formula & space group & method & result \\
\hline
Hf$_{5}$Sb$_{6}$Sc$_{5}$ & Amm2 & ML-r²SCAN & Drude plasma frequency 2.4 eV \\
Al$_{2}$GaV$_{6}$ & P$\bar{1}$ & ML-r²SCAN & Drude plasma frequency 1.9 eV \\
Ag$_{4}$Ca$_{3}$Si$_{3}$ & Cmc2$_{1}$ & ML-r²SCAN & Drude plasma frequency 3.1 eV \\
FeSc$_{3}$V$_{8}$Zr$_{6}$ & P6$_{3}$/mmc & ML-r²SCAN & Drude plasma frequency 1.8 eV \\
Ba$_{2}$NSbSr & P4/mmm & ML-r²SCAN & plasma energy ħω_p (r2SCAN) 0.6 eV \\
LaSc2O2N & P-3m1 & ML-r²SCAN & Drude plasma frequency 4.4 eV \\
Sc2WGa & P4/mmm & ML-r²SCAN & Drude plasma frequency 4.4 eV \\
CrVZr$_{14}$ & P4/mmm & ML-r²SCAN & Drude plasma frequency 3.2 eV \\
In$_{6}$ScV$_{6}$ & Immm & ML-r²SCAN & Drude plasma frequency 1.9 eV \\
Si$_{9}$Sr & R$\bar{3}$m & ML-r²SCAN & Drude plasma frequency 2.1 eV \\
Co$_{15}$Fe$_{3}$Ga$_{10}$Ge$_{10}$ & P4/mmm & ML-r²SCAN & Drude plasma frequency 3.3 eV \\
CuPd$_{3}$Si$_{4}$V$_{5}$ & Immm & ML-r²SCAN & Drude plasma frequency 1.9 eV \\
Eu$_{5}$O$_{12}$Re$_{2}$ & C2/m & ML-r²SCAN & Drude plasma frequency 0.4 eV \\
Fe$_{4}$Ga$_{8}$Sc & I4/mmm & ML-r²SCAN & Drude plasma frequency 3.8 eV \\
MgMo6S8 & R-3 & ML-r2SCAN, from the Fermi surface & average Drude plasma frequency 1.6 eV \\
CuHfRh$_{2}$Zn$_{3}$Zr$_{2}$ & Pmmn & ML-r²SCAN & Drude plasma frequency 3.5 eV \\
Ag$_{3}$Bi$_{3}$GaSc & P6$_{3}$/mmc & ML-r2SCAN+rVV10 & Drude plasma frequency 3.5 eV \\
B$_{16}$Hg$_{2}$Mo$_{6}$V$_{3}$ & C2/m & ML-r²SCAN & Drude plasma frequency 3.6 eV \\
Ba$_{2}$In$_{2}$Te & R$\bar{3}$m & ML-r²SCAN & Drude plasma frequency 1.1 eV \\
Ga$_{2}$Ir$_{8}$Ti$_{4}$V$_{3}$ & Pmmm & ML-r²SCAN & Drude plasma frequency 3.1 eV \\
Al$_{3}$Ir$_{2}$Sr$_{3}$ & Cmcm & ML-r²SCAN & Drude plasma frequency 2.8 eV \\
InNiY$_{2}$ & Pm & ML-r²SCAN & Drude plasma frequency 3.1 eV \\
Au$_{8}$Cu$_{2}$Sn & P4/mmm & ML-r²SCAN & Drude plasma frequency 6.9 eV \\
AgLi$_{3}$Mg$_{8}$ & C2/m & ML-r²SCAN & Drude plasma frequency 6.1 eV \\